Output of a DFT surrogate for real and hypothetical materials (not simulated directly):

RbLaPtO₃ (C2/m); ML-r²SCAN; electron effective mass 0.50 m_0
PrYAl₂F₁₂ (Cc); ML-r²SCAN; electron effective mass 3.8 m_0
YCo3O6 (C2/m); ML-r²SCAN+U; electron effective mass 1.93 m_0
Rb₂HgPdCl₆ (Pnma); ML-r²SCAN+rVV10; electron effective mass 1.89 m_0
MnB₆N₆H₄ (P2₁/c); ML-r²SCAN+rVV10; electron effective mass 2.62 m_0
NaLi₂Ta₂Tl₃S₈ (P1̄); ML-r²SCAN+rVV10; electron effective mass 1.64 m_0
PtSnO₄ (C2/m); ML-r²SCAN+rVV10; electron effective mass 0.90 m_0
LiMoO₂(PO₄) (P2₁/c); ML-r²SCAN; electron effective mass 8.7 m_0
K₄Al₂Te₅ (Pna2₁); ML-r²SCAN+rVV10; electron effective mass 0.81 m_0
Cu4SiSnTe2S4 (Imm2); ML-r²SCAN+rVV10; electron effective mass 0.262 m_0
Tl3TaO7 (Cmcm); ML-r²SCAN; electron effective mass 0.223 m_0
LaRuAsO₆ (P1̄); ML-r²SCAN; electron effective mass 12.2 m_0
FrMoSbO₆ (Ima2); ML-r²SCAN; electron effective mass 2.8 m_0
LiTlCaO₃ (P2₁/m); ML-r²SCAN; electron effective mass 0.41 m_0
Ag₃ScO₃ (P3̄m1); ML-r²SCAN; electron effective mass 0.51 m_0
SnHfCl₆ (P3̄1c); ML-r²SCAN+rVV10; electron effective mass 4.1 m_0
TlSeOF3 (P21); ML-r²SCAN; electron effective mass 1.81 m_0
LaY₃Bi₄O₁₂ (P3̄1m); ML-r²SCAN+rVV10, without spin-orbit coupling, over all directions; electron effective mass 0.77 m_0
MgHgTe2 (Pmc21); ML-r²SCAN+rVV10; electron effective mass 0.120 m_0
Th2Ir2O7 (Fd-3m); ML-r²SCAN; electron effective mass 1.40 m_0
Mg3MnO4 (Cmmm); ML-r²SCAN+U; electron effective mass 0.35 m_0
CsRb₃In₂I₆ (C2/m); ML-r²SCAN+rVV10; electron effective mass 0.62 m_0
C₂₂H₂₄N₂NiO₈ (P1̄); ML-r²SCAN+rVV10; electron effective mass 6.8 m_0
C₆H₁₁N₁₅O₆ (P1̄); ML-r²SCAN+rVV10; electron effective mass 15.3 m_0